These calculated values have been blurred a little, so none is exact

| compound | symmetry | system | method | remark | result |
|---|---|---|---|---|---|
| β-Si3N4 | P63/m | N vacancy beside a B_Si substitution | approximate HSE06 | - | ε(+2/0) − E_V 1.45 eV |
| ZnSe | F-43m | P_int with charge -1, zinc-blende | approximate HSE06 | - | long-range migration barrier (in all three dimensions) 0.41 eV |
| β-Ga2O3 | C2/m | Ca on Ga's site next to Hf on Ga's site | approximate HSE06 | - | binding energy (positive if they attract) (Ca_Ga(-1) + Hf_Ga(+1) → Ca_Ga–Hf_Ga(0)) 0.47 eV |
| monoclinic ZrO2 | - | Cl_O-Ge_Zr complex | approximate HSE06 | - | binding energy with pair and constituents neutral 2.32 eV |
| rhombohedral perovskite LaAlO3 | - | Hf in place of one Al atom next to a vacant La site | approximate HSE06 | the host may rearrange around Hf_Al–v_La(0) | energy lowering upon pairing, Hf_Al(+1) + v_La(-1) → Hf_Al–v_La(0) 0.96 eV |
| bixbyite Y2O3 | - | Mn(i) with charge +3, unpaired electrons: 4 | approximate HSE06 | r2SCAN's barrier changed by -0.33 eV from the smaller supercell to the larger, so it may not be converged in the cell's size | migration energy (in all three dimensions) 1 eV |
| wurtzite GaN | - | vacant Ga site directly beside the Si-on-Ga substitution | approximate HSE06 | - | pair binding energy at total charge +1 0.1 eV |
| monoclinic HfO2 | - | magnesium at a hafnium site beside indium on the hafnium site | approximate HSE06 | the host may rearrange around In_Hf–Mg_Hf(0) | energy of the 0/-1 transition below the conduction band bottom 4.56 eV |
| α-Al2O3 | - | Ga on Al's site next to Zr on Al's site | approximate HSE06 | - | +1/-1 thermodynamic level below the CBM 2.03 eV |
| zinc-blende InP | - | O_P-V_In complex | approximate HSE06 | O_P–v_In(+4) can rearrange into a lower defect; the host may rearrange around O_P–v_In(+4); O_P–v_In(+2) can rearrange into a lower defect; O_P–v_In can rearrange into a lower defect; the host may rearrange around O_P–v_In(+2); at or just beyond a band edge in HSE06 | thermodynamic +4/+2 level above the valence band -0.25 eV |
| SiGe, ordered as zinc blende (the real alloy is random) | - | complex of a germanium vacancy and the germanium vacancy | approximate HSE06 | v_Ge–v_Ge(0) can rearrange into a lower defect; v_Ge(0) can rearrange into a lower defect | binding energy of the neutral pair 1.27 eV |
| GaAs | - | interstitial Cl atoms, q = -1, zinc-blende | approximate r2SCAN | - | migration energy (in all three dimensions) 1.12 eV |